Values estimated by a neural network for known or invented materials:

Crystal  Space group  System  Method  Remark  Result
Y$_4$PTi$_3$  I4/mmm, tetragonal  -  ML-r²SCAN  -  quasi-static Q$_{LSPR}$ (−ε$_1$/ε$_2$) at 633 nm 0.05
P6$_3$/mmc MoS$_2$(0001) with a R$\bar{3}$m Sr$_2$NI(0001) overlayer  -  -  ML-r2SCAN+rVV10 with HSE06 band edges  -  E$_c$(Sr$_2$NI) - E$_c$(MoS$_2$) 0.92 eV
Mn$_4$Zn$_4$CuNi$_3$O$_{16}$  Imma, orthorhombic  -  ML-r2SCAN+U  -  paramagnetic Curie temperature θ$_p$ -44 K
Li$_5$NbO$_4$  P$\bar{1}$, triclinic  -  ML-r2SCAN shifted to the HSE06 gap  -  energy at which direct absorption first reaches 10 per micrometre 2.56 eV
Au$_3$NbSe$_4$  P$\bar{4}$3m, cubic  absolute temperature 300 K  ML-r2SCAN+rVV10  -  frequency at 90% cumulative lattice thermal conductivity 48.0 cm-1
LiMnInSe4  Imma  (011) surface  ML-r²SCAN  -  mean tensile surface stress (τ$_{11}$ + τ$_{22}$)/2 0.21 N/m
CdSbP  C2, monoclinic  H interstitial, defect formation energy minimized over growth conditions  ML-r2SCAN+rVV10 with HSE06 band edges  further charges may be stable  E$_{form}$ at the VBM (q = -1) 2.51 eV
KLi6SbO6  R-3m  -  ML-r2SCAN shifted to the HSE06 gap  -  photovoltaic efficiency limit of a 0.5 μm film from direct optical transitions 0.0 %
MgCoF$_4$  P2$_1$, monoclinic  -  ML-r2SCAN+U  -  phonon free energy F$_{ph}$(100 K) 53.5 meV atom⁻¹
Cd$_{14}$ZrIn  Amm2, orthorhombic  -  ML-r²SCAN  -  550 nm reflectance 72.6 %
La9YGa3GeSe6  R-3m  -  ML-r2SCAN+rVV10  -  σ$_{abs}$/V for a small spherical nanoparticle in water at λ = 400–700 nm 19.9 μm²/μm³
BaBe$_2$P$_2$  C2/m, monoclinic  -  ML-r²SCAN  -  hole polaron coupling constant (Froehlich alpha) 0.93
amorphous Al18Sn11Te52Se19  -  -  ML-r2SCAN+rVV10  a learned potential made the glass  mean coordination number 3.0
Nd2Cu3AuSb4  P-4m2  -  ML-r²SCAN  -  daylight transmittance of a 10 nm film 18.9 %
Cmce Ga(100)/F$\bar{4}$3m AlSb(110)  -  -  ML-r2SCAN+rVV10  -  interfacial dipole -0.11 eV
Ba8Ac3  C2/m  -  ML-r²SCAN  -  elastic constant C$_{11}$ 21 GPa